# Learned estimates of DFT results for real and hypothetical materials (not first-principles results)

Ba2Cu4CSn3 in Amm2
functional: ML-DFT-r2SCAN
elastic constant (C11): 104 GPa

Cu2NiO2 in P-3m1
functional: ML-DFT-r2SCAN
volume: 10.4 Å³/atom

Li2SnH2F8 in C2/m
functional: ML-r2SCAN with spin–orbit coupling
valence spin splitting coefficient α: 0.0000 eV Å

Rh5Sb in Pmc2_1
functional: ML-DFT-r2SCAN
absorption of a small sphere in water (700 to 1350 nm): 2.60 μm²/μm³

Al2CoSn16Pd18 in P4/mmm
functional: ML-DFT-r2SCAN
hydrostatic bulk modulus: 121 GPa

CrSN3 in Amm2
functional: ML-DFT-r2SCAN
density: 2.88 g/cm³

LiGeInTe4 in P21
functional: ML-DFT-r2SCAN
hole mass (along c): 0.74 m_e

Y3SiS2 in P-3m1
functional: ML-DFT-r2SCAN
Debye temperature: 411 K

Ta4Ti2Ni12Ag9 in P4/nmm
functional: ML-DFT-r2SCAN
rms Fermi velocity: 3.71 ×10⁵ m/s

Ba4Gd2Lu3Nb2Cu5O22 in I4/mcm
functional: ML-r2SCAN shifted to the HSE06 gap
refractive index at 589 nm (across c): 2.51

AlxGa1−xSb (x = 0.25)–In0.25Al0.5Ga0.25Sb heterointerface grown on InAs0.4375Sb0.5625(001)
functional: ML-HSE06 with spin–orbit coupling
estimated first layer's gap: 0.421 eV

Ba6MgLi2 in R-3m
functional: ML-DFT-r2SCAN
volume: 49.5 Å³/atom